ML estimates.

Crystal & Symmetry & Case & Method & Formation energy [eV] \\
\hline
tetragonal RhLaC$_{2}$ & P4$_{1}$, tetragonal & neutral missing La atom, at the La-rich extreme & ML-DFT-r2SCAN & 4.89 \\
triclinic V$_{2}$CuAg$_{2}$SrO$_{8}$ & P$\bar{1}$, triclinic & neutral missing Ag atom, at the Ag-rich extreme & ML-DFT-r2SCAN & 0.89 \\
orthorhombic In$_{3}$GeTe$_{2}$ & Fddd, orthorhombic & neutral missing Te atom, at the Te-rich extreme & ML-DFT-r2SCAN & 1.69 \\
tetragonal Al$_{3}$Ta$_{5}$ & I4/mcm, tetragonal & neutral missing Ta atom, at the Ta-rich extreme & ML-DFT-r2SCAN & 2.74 \\
cubic ZrCa$_{6}$O$_{8}$ & Fm$\bar{3}$m, cubic & neutral missing Zr atom, at the Zr-rich extreme & ML-DFT-r2SCAN & 16.28 \\
tetragonal RhCu$_{15}$B$_{16}$S$_{32}$ & P$\bar{4}$, tetragonal & neutral missing B atom, at the B-rich extreme & ML-DFT-r2SCAN & 1.26 \\
NaTiCd2GaCu2Se7 & P21 & neutral Cu vacancy, Cu-rich & ML-DFT-r2SCAN & 0.61 \\
rhombohedral IrSiTe & R$\bar{3}$, rhombohedral & neutral missing Si atom, at the Si-rich extreme & ML-DFT-r2SCAN & 3.42 \\
monoclinic MnMgSiO$_{5}$ & C2/c, monoclinic & neutral missing O atom, at the O-rich extreme & ML-PBE0 & 2.39 \\
SrV6O11 & Cmcm & neutral V vacancy, V-rich & ML-r2SCAN+U & 3.60 \\
tetragonal InCuSiS$_{4}$ & I$\bar{4}$, tetragonal & neutral missing S atom, at the S-rich extreme & ML-DFT-HSE06 & 2.40 \\
tetragonal Au$_{5}$Cu$_{2}$ & I4/mmm, tetragonal & neutral missing Cu atom, at the Cu-rich extreme & ML-DFT-r2SCAN & 0.39 \\
tetragonal RuTi$_{5}$Sb$_{2}$ & I4/mcm, tetragonal & neutral missing Sb atom, at the Sb-rich extreme & ML-r2SCAN+rVV10 & 3.62 \\
rhombohedral Zr$_{7}$Ca$_{2}$O$_{16}$ & R$\bar{3}$, rhombohedral & neutral missing Zr atom, at the Zr-rich extreme & ML-DFT-r2SCAN & 14.79 \\
Ti5CN4 & Cmcm & neutral N vacancy, N-rich & ML-DFT-r2SCAN & 2.80 \\
orthorhombic SrGeN$_{2}$ & Pna2$_{1}$, orthorhombic & neutral missing Sr atom, at the Sr-rich extreme & ML-DFT-r2SCAN & 5.91 \\
monoclinic Hf$_{6}$ThSr$_{2}$O$_{16}$ & P2$_{1}$, monoclinic & neutral missing O atom, at the O-rich extreme & ML-DFT-r2SCAN & 6.69 \\
BaSr19 & P4/mmm & neutral Ba vacancy, Ba-rich & ML-DFT-r2SCAN & 0.97 \\
triclinic Sc$_{8}$Te$_{15}$ & P$\bar{1}$, triclinic & neutral missing Te atom, at the Te-rich extreme & ML-r2SCAN+U & 0.34 \\
monoclinic Hf$_{5}$N$_{2}$ & C2/c, monoclinic & neutral missing N atom, at the N-rich extreme & ML-DFT-r2SCAN & 3.99 \\
B20-type manganese monogermanide & - & neutral missing Mn atom, at the Mn-rich extreme & ML-DFT-r2SCAN & 0.75 \\
Ir2CuZn4 & R-3m & neutral Cu vacancy, Cu-rich & ML-DFT-r2SCAN & 0.57 \\
triclinic V$_{3}$Al$_{2}$LiPO$_{11}$ & P$\bar{1}$, triclinic & neutral missing O atom, at the O-rich extreme & ML-r2SCAN+U & 4.94 \\
Zn2GeO4 & Imma & neutral Zn vacancy, Zn-rich & ML-DFT-r2SCAN & 5.38 \\